Estimated by a model fitted to DFT

corundum-type In₂O₃ (0001)/Co (0001) interface | estimated r²SCAN+rVV10 (remark: this method failed a lab check: a work of adhesion's change between two substrates) | interfacial work of separation: 1.3 J m-2
I41/a CaZnF4(001) on R-3m Sr2NBr(0001) | estimated r²SCAN+rVV10 | interfacial work of separation: 0.2 J m-2
I4/mcm Mo2B(211) on Im-3m Fe(110) | estimated r²SCAN+rVV10 | interfacial work of separation: 5.2 J m-2
Fd-3m ZrMo2(100) on Pm-3m FeNi3(100) | estimated r²SCAN+rVV10 | interfacial work of separation: 4.7 J m-2
Nb (110)/Pt₃Ge (211) | estimated r²SCAN+rVV10 | interfacial work of separation: 4.7 J m-2
Pd₃Te₂ (021)/AuSn (0001) | estimated r²SCAN+rVV10 | interfacial work of separation: 1.8 J m-2
Sr₂NI (0001)/TlInSe₂ (100) | estimated r²SCAN+rVV10 | interfacial work of separation: 0.6 J m-2
RhTe (101̄0)/monoclinic MoO₂ (010) | estimated r²SCAN+rVV10 | interfacial work of separation: 0.4 J m-2
Na (110)/IrO₂ (110) | estimated r²SCAN+rVV10 | interfacial work of separation: 2.5 J m-2
Pb (111)/AlB2-type YSi₂ (101̄0) | estimated r²SCAN+rVV10 | interfacial work of separation: 1.1 J m-2
NbB (111)/Ag₃Sn (001) | estimated r²SCAN+rVV10 | interfacial work of separation: 2.5 J m-2
AlN (101̄0)/Cs₂HgO₂ (110) | estimated r²SCAN+rVV10 | interfacial work of separation: 1.4 J m-2
Bi₂MoO₆ (100)/BaI₂ (001) | estimated r²SCAN+rVV10 | interfacial work of separation: 0.7 J m-2
Zr₂Si (101)/Cu₂ZnGeS₄ (001) | estimated r²SCAN+rVV10 (remark: this method failed a lab check: work of separation) | interfacial work of separation: 2.2 J m-2
ScAs (100)/HfB₂ (112̄0) | estimated r²SCAN+rVV10 | interfacial work of separation: 2.3 J m-2
RuAl(110) on BaF2(110) (fluorite structure) | estimated r²SCAN+rVV10 (remark: this method failed a lab check: a work of adhesion's change between two substrates) | interfacial work of separation: 0.4 J m-2